## Nb$_5$In$_4$As$_4$ (space group I4/m)
ML-DFT-PBEsol results
intrinsic resistivity at 300 K: 82 μΩ cm

## Mn3Pt8Si5 (space group Pm-3m)
ML-DFT-PBEsol results
intrinsic resistivity at 300 K: 55 μΩ cm